Rough figures, taken from calculations and perturbed at random.

For a vacancy of Mo next to a vacancy of S in 2H-MoS2 (P63/mmc), the complex binding energy (positive means attraction) for neutral defects at the approximate HSE06 level of theory is 2.31 eV.
Method: approximate HSE06; property: complex binding energy (positive means attraction) for neutral defects; structure: Sc<sub>Hf</sub>-Zr<sub>Hf</sub> in baddeleyite-type HfO<sub>2</sub>; value: about -0.5 eV.
For reference, the approximate HSE06 complex binding energy (positive means attraction) for neutral defects for W<sub>In</sub>-H<sub>i</sub> in InGaZnO<sub>4</sub> (P2/m, No. 10, ordered alloy) is about 0.02 eV.
[approximate HSE06] The complex binding energy (positive means attraction) for neutral defects for Hf<sub>Al</sub>-O<sub>i</sub> in α-Al<sub>2</sub>O<sub>3</sub> is 4.02 eV.
What does approximate HSE06 give for the complex binding energy (positive means attraction) for neutral defects of As on Ge's site next to As on Ge's site in diamond-cubic Ge (Fd-3m)? 0.02 eV.
Checked the approximate HSE06 complex binding energy (positive means attraction) for neutral defects for Be<sub>Al</sub>-Sc<sub>Al</sub> in AlN and got about 0.4 eV.
In approximate HSE06, the complex binding energy (positive means attraction) for neutral defects associated with B on Ge's site next to interstitial O in diamond-cubic Ge (Fd-3m) is about 1.29 eV.
Checked the approximate HSE06 complex binding energy (positive means attraction) for neutral defects for Si on La's site next to Si on La's site in hexagonal La2O3 (P-3m1) and got about 0.86 eV.
Within the approximate HSE06 approximation, the complex binding energy (positive means attraction) for neutral defects for N on O's site next to Y on Zr's site in ZrSiO4 (I41/amd) takes the value about 1.6 eV.
Based on approximate HSE06, the complex binding energy (positive means attraction) for neutral defects for Mg on Si's site next to interstitial H in 4H-SiC (P63mc) is estimated at 3.4 eV.
For Al<sub>Sn</sub>-In<sub>Sn</sub> in rutile SnO<sub>2</sub>, the approximate HSE06 complex binding energy (positive means attraction) for neutral defects is about 0.6 eV.
